Estimated by a model fitted to DFT

| compound | symmetry | system | functional | remark | result |
|---|---|---|---|---|---|
| α-alumina | - | aluminum monovacancy adjacent to a strontium substitutional on aluminum | ML-estimated HSE06 | shallow levels aren't counted | transition level below conduction band (+2/+1) 7.45 eV |
| monoclinic HfO2 | P21/c | Sn on Hf's site next to interstitial N | ML-HSE06 | - | binding energy (positive if they attract) (between neutral defects) 0.17 eV |
| GaN | P63mc | Ti migration by the interstitial mechanism, wurtzite, charge +4 | ML-HSE06 | - | migration barrier 1.8 eV |
| 3C-silicon carbide | - | titanium diffusing interstitially, +1 charge state | ML-estimated HSE06 | - | migration barrier 2.55 eV |